Machine-learning estimates, not calculations

[estimated HSE06] wurtzite AlN, K occupying one Al site immediately neighbouring the Re_Al substitutional defect (remark: shallow levels aren't counted): thermodynamic charge transition level (-2/-3) from the valence band = 5.56 eV
[ML-estimated HSE06] Si-I, nearest-neighbor pair of an iron atom at an interstitial site and interstitial iron: binding energy (attraction positive) for Fe_i(0) + Fe_i(0) → Fe_i–Fe_i(0) = 0.35 eV
[surrogate HSE06] 4H-SiC in P63mc, Co interstitial beside C in place of one Si atom: charge-conserving binding energy for C_Si(0) + Co_i(-1) → C_Si–Co_i(-1) = 1.44 eV
[ML-predicted HSE06] bixbyite Y2O3, complex of the As-on-O substitution and substitutional As on the O site at nearest-neighbour separation (remark: shallow levels aren't counted): energy of the 0/-2 transition above the valence band top = 3.6 eV
[estimated HSE06] wurtzite GaN, Mn_Ga substitution paired with zinc at a gallium site: binding energy for Mn_Ga(+2) + Zn_Ga(-1) → Mn_Ga–Zn_Ga(+1) = 1.09 eV
[ML-predicted r2SCAN] MoS2 in P63/mmc, -1 state of Cl_i, bulk 2H: migration barrier = 0.83 eV
[ML-estimated HSE06] quartz-type GeO2, Sc on Ge's site next to a vacancy of Ge (remark: shallow levels aren't counted): (+1/0) level measured from the valence band maximum = 1.45 eV
[ML-estimated r2SCAN] AlAs in F-43m, P_As–V_As pair [+1], zinc-blende: long-range migration barrier = 2.91 eV
[ML-predicted HSE06] bixbyite Sc2O3, 1NN complex of Mo at a site normally held by Sc with the I-on-O substitution (remark: shallow levels aren't counted): thermodynamic charge transition level (+1/0) from the valence band = 4.48 eV
[ML-HSE06] beta-Ga2O3 in C2/m, titanium atom occupying a gallium site paired with an extra, interstitial chromium atom: binding energy for E_F pinned at the host's own trapped hole's level = -1.16 eV
[ML-estimated HSE06] wurtzite ZnO, first-neighbour pair formed by P at a site normally held by O and C substituting for Zn: binding energy (positive if they attract) (C_Zn(+2) + P_O(+1) → C_Zn–P_O(+3)) = 1.2 eV
[surrogate HSE06] β-Si3N4, Ca_Si substitutional defect and one Mg atom in place of a host Si atom side by side: binding energy for Ca_Si(0) + Mg_Si(0) → Ca_Si–Mg_Si(0) = 1.92 eV
[ML-estimated HSE06] α-Al2O3, O interstitial beside a S atom occupying an O site (remark: shallow levels aren't counted): E(+3/+2) − E_VBM = 0.94 eV
[surrogate HSE06] MgO in Fm-3m, Be on the Mg sublattice immediately neighbouring a vacant Mg site (remark: shallow levels aren't counted): ε(0/-1) referenced to the valence band edge = 0.87 eV
[ML-estimated r2SCAN] BAs in F-43m, Sr_B bound to a nearest-neighbour B vacancy in the +2 charge state, zinc-blende: rate-limiting migration barrier = 3.59 eV
[ML-HSE06] anatase (TiO2), Zr on the Ti sublattice in the first coordination shell of substitutional P on the O site (remark: shallow levels aren't counted): ε(+7/+5) referenced to the valence band edge = 1.8 eV
[ML-HSE06] fluorite CaF2, Y at a Ca site beside a Re atom occupying a Ca site: charge-neutral pair binding energy = 1.54 eV
[surrogate r2SCAN] orthorhombic NiSi, Mo on Si moving with a neighbouring V_Si: long-range migration barrier = 1.86 eV
[ML-estimated HSE06] zinc-blende InP, Si on In's site next to interstitial N: E_B (neutral) = 1.46 eV
[ML-predicted HSE06] diamond-cubic Ge in Fd-3m, Ge_i interstitial paired with a Ni interstitial: defect-pair binding energy for Ge_i(0) + Ni_i(0) → Ge_i–Ni_i(0) = 0.55 eV
[ML-estimated HSE06] Hf0.5Zr0.5O2 in hafnia's polar orthorhombic form, with Hf and Zr in alternate (001) planes, nearest-neighbor pair of a P atom occupying a Zr site and La on the Zr site: binding energy of the complex formed via La_Zr(-1) + P_Zr(-1) → La_Zr–P_Zr(-2) = 0.23 eV
[estimated HSE06] monoclinic HfO2, nearest-neighbour pair of a vacancy left by a missing Hf atom and an extra Na atom between lattice sites: complex binding energy, v_Hf(-2) + Na_i(+1) → v_Hf–Na_i(-1) = 2.96 eV
[ML-predicted HSE06] hexagonal La2O3 in P-3m1, In on La's site next to a vacancy of O (remark: shallow levels aren't counted): position of the 0/-2 level above the VBM = 4.71 eV
[estimated HSE06] alpha-quartz SiO2, Ge on Si's site next to interstitial Li: binding energy (positive if they attract) (Ge_Si(0) + Li_i(-1) → Ge_Si–Li_i(-1)) = 2.65 eV